Neural-network predictions for possibly hypothetical materials

crystal & space group & functional & transverse contraction ratio \\
\hline
Y5AgSc4 & Cm & ML-DFT-r2SCAN & 0.261 \\
Ca2TiNbO6 & P-42m & ML-r2SCAN+U & 0.282 \\
Ta3Cr2Ga2Ru5 & I-4m2 & ML-DFT-r2SCAN & 0.284 \\
BaAu5In2 & Immm & ML-DFT-r2SCAN & 0.390 \\
MnPd6Cu5 & Cmmm & ML-DFT-r2SCAN & 0.356 \\
MgIn2Ga2Se7 & P1 & ML-r2SCAN+rVV10 & 0.273 \\
Ba3Au4Sn2 & C2/m & ML-DFT-r2SCAN & 0.328 \\
AsBiO2 & C2/m & ML-r2SCAN+U & 0.290 \\
CsRbTlInF6 & P-1 & ML-DFT-r2SCAN & 0.334 \\
SrRhPt2B & P4/mmm & ML-DFT-r2SCAN & 0.348 \\
Sc2Hf2Ag2C & C2/m & ML-DFT-r2SCAN & 0.305 \\
HfSc2Al7Cu & P3m1 & ML-DFT-r2SCAN & 0.217 \\
PtOBr & Pmmn & ML-r2SCAN+U+rVV10 & 0.255 \\
Sc5Ti2Zn6Ir5 & P4/mmm & ML-DFT-r2SCAN & 0.302 \\
CoAs2F12 & P-1 & ML-r2SCAN+U+rVV10 & 0.232 \\
Na2BeTiO4 & I-4 & ML-DFT-r2SCAN & 0.305 \\
Ca3In2 & Immm & ML-DFT-r2SCAN & 0.234 \\
V2MgHfN & P4/mmm & ML-DFT-r2SCAN & 0.217 \\
Si3W(AsO4)6 & R3 & ML-r2SCAN+U & 0.210 \\
Ba3FeRhS6 & Cm & ML-r2SCAN+U & 0.284 \\
Hf4GaSi3PtW7 & I422 & ML-DFT-r2SCAN & 0.284 \\
CrRuAs & P63mc & ML-DFT-r2SCAN & 0.297 \\
Ba2LaLiSe4 & P2/m & ML-r2SCAN+rVV10 & 0.277 \\
CaMg2Fe & Cmcm & ML-DFT-r2SCAN & 0.254 \\
SiAg2Zn & Fm-3m & ML-DFT-r2SCAN & 0.417 \\
La8Te9 & R-3m & ML-r2SCAN+rVV10 & 0.294 \\
Sc4Ag7Er6 & Im-3m & ML-DFT-r2SCAN & 0.314 \\
CoIrAu2 & P4/mmm & ML-DFT-r2SCAN & 0.367 \\
Be2NiO3 & Im-3m & ML-DFT-r2SCAN & 0.256 \\
IrZnPd6 & P4/mmm & ML-DFT-r2SCAN & 0.349 \\
SrW5Si3 & P4/nmm & ML-DFT-r2SCAN & 0.243 \\
Ba4Zn3Au & Pmm2 & ML-DFT-r2SCAN & 0.355 \\